Surrogate-model predictions

crystal & theory & ideal work of separation [J/m^2] \\
\hline
C2/m TaAs$_{2}$(10$\bar{1}$) on Pm$\bar{3}$m SrMg(100) & ML-r²SCAN+rVV10 & 2 \\